Values estimated by a neural network for materials that may not exist.

[ML-r2SCAN+rVV10 with HSE06 band edges] Hf-terminated SrHfO3(101) covered by Al(111): n-type Schottky barrier height = 1.87 eV
[ML-r2SCAN] β-tungsten, indium dissolved at low concentration: dissolution energy from the elemental solute = 1.91 eV